Surrogate-model predictions

* B2 TbMg (111)/α-V3S (110): ML-predicted r²SCAN+rVV10 ideal work of separation 2.58 J/m²
* α-Ti3SiC2 (0001)/rhombohedral TlErS2 (0001): ML-predicted r²SCAN+rVV10 (remark: this method failed a lab check: work of separation) ideal work of separation 1.53 J/m²
* tetragonal FePt (100)/L12 NbRh3 (100): ML-predicted r²SCAN+rVV10 ideal work of separation 5.15 J/m²
* 413 MAX phase AlTi4N3 (0001)/fcc Au (111): ML-predicted r²SCAN+rVV10 ideal work of separation 4.64 J/m²
* tetragonal HfO2 (101)/monoclinic ZnSiO3 (110): ML-predicted r²SCAN+rVV10 ideal work of separation 1.5 J/m²
* TaN (10-10) (P-6m2)/tetragonal SrHBr (001): ML-predicted r²SCAN+rVV10 (remark: this method failed a lab check: work of separation) ideal work of separation 0.31 J/m²
* orthorhombic Ti6Ge5 (110)/cubic YIr2 (111): ML-predicted r²SCAN+rVV10 ideal work of separation 4.28 J/m²
* α-Pt2Si (100)/tetragonal CuMnAs (001): ML-predicted r²SCAN+rVV10 ideal work of separation 3.32 J/m²